crystal & space group & case & functional & heat of solution from its element [eV] \\
\hline
Os (osmium) & P6$_3$/mmc, no. 194 & isolated Pd solute atom & ML-r2SCAN & 1.2 \\